These notes report only estimates from a machine-learned model of what the named methods would give, not calculations or measurements. Some random noise has been added.

Note on a complex of a single Ni atom replacing Ge and La on the Ge sublattice at nearest-neighbour separation in GeO2 (P42/mnm): pair binding energy (neutral charge states, negative if unbound) with ML-estimated HSE06 is 0.66 eV.
Based on ML-estimated HSE06, the defect-pair binding energy (all species neutral, positive for attraction) for LaAlO3 containing substitutional Sr on the La site and an extra Pd atom between lattice sites as nearest neighbours is estimated at 4.5 eV.
ML-estimated HSE06 predicts the defect-pair binding energy for an interstitial Mn atom and substitutional Si on the Ga site on neighbouring sites in GaAs (F-43m) (remark: all defects neutral) to be about 0.25 eV.
The predicted neutral-state binding energy for interstitial B directly beside Se occupying one O site in rutile TiO2, using ML-estimated HSE06, is about -0.2 eV.
Going by ML-estimated HSE06, the association energy (energy released on pairing, with all species neutral) for a vacancy left by a missing Cu atom directly beside a single vanadium atom replacing Cu in cuprite Cu2O should be 2.06 eV.
The binding energy (cost of moving the two defects far apart, all species neutral) that ML-estimated HSE06 assigns to Li at a site normally held by W and an interstitial Ru atom side by side in WSe2 (P63/mmc) is 3.8 eV.
The ML-estimated HSE06 number for the defect-pair binding energy (all species neutral, positive for attraction) of one H atom adsorbed on the sheet and a single Li atom replacing Mo side by side in monolayer MoS2 is 2.2 eV.
This section concerns the first-neighbour pair formed by the Zr interstitial and the Cu interstitial in 3C-SiC, whose pair binding strength (energy by which the neutral pair lies below its separate neutral constituents) in ML-estimated HSE06 is 1.37 eV.
